Surrogate-model predictions

{"compound": "LaMg(110)/LaCuOS(102)", "method": "estimated r²SCAN+rVV10", "remark": "this method failed a lab check: work of separation", "work of separation per unit area [J m-2]": 1.44}
{"compound": "LiZnP(110)/GaF₃(101̄4)", "method": "estimated r²SCAN+rVV10", "work of separation per unit area [J m-2]": 1.11}